Estimates, from a fitted model

Columns: ML-estimated fundamental gap [eV]; ML-estimated Debye temperature [K]; ML-estimated linear thermal expansivity [10⁻⁶/K]; ML-estimated formation enthalpy per atom [eV/atom]
RbNb0.16Ta0.84O3: 3.5, 380, 9, -2.9
Ho1 Se2 Tl1: 1.5, 180, 15, -1.5
Ba2SeN: 0.75, 170, 16, -1.4
Cu3 Dy1 O3: 2.2, 290, 9, -1.8
CsHf0.34W1.66O6: 3.5, 280, 11, -2.5
Cs2 S8 Zn1: 2.7, 170, 30, -0.69
K1 S5 Sb3: 1.8, 190, 22, -0.53
Bi1 Rb1 Te2: 0.58, 160, 22, -0.61
Cu0.96Ni0.96N0.18O0.9: 1.3, 330, 12, -0.61
tetragonal Al1 Eu1 O8 V2 (space group I41/amd): 2.9, 460, 4.5, -3.0
Rb4CuSb2Cl12: 1.3, 170, 31, -1.5
MnW3S7: 1.6, 260, 8, -0.9
V0.3P0.7BO3: 3.0, 510, 10, -2.4
Ag1.8Au1.2SnP7: 0.80, 290, 10, -0.10
Ba2Sr(AsO4)2: 5.3, 350, 15, -2.6
As0.92P0.08: 0.66, 250, 18, 0.01
Si0.94C0.06: 1.0, 640, 3.1, -0.01
Cs2Ge3(SbO5)2: 4.0, 270, 14, -1.8
Ge0.95O0.05C: 2.3, 690, 3.8, 0.13
Bi2 Eu1 S6: 0.9, 190, 14, -0.76
TlLiTe1.6Se0.4: 0.56, 140, 20, -0.57
rhombohedral S0.9O0.1 (space group R-3): 2.7, 190, 28, -0.15
Li0.32Na0.68AsSe2: 1.7, 190, 27, -0.61
In2SeBr1.94S0.06O11: 4.4, 250, 25, -0.75
As2 S7 Zr1: 2.0, 230, 17, -0.63
Rb4SrBr6: 6.3, 140, 38, -2.2
Rb3 Sb1 Se11 Ta2: 1.5, 150, 27, -0.8
Sb2Te1.6Se0.4S: 0.50, 190, 17, -0.20
Ba4 Ce1 O12 Zr3: 4.0, 470, 7.5, -3.6
K0.23Cs0.77InTe2: 1.9, 120, 27, -0.8
Ga1.9Mg0.1O3: 5.1, 560, 6.6, -2.3
Co0.98Pt0.02Cl2: 3.8, 210, 20, -1.1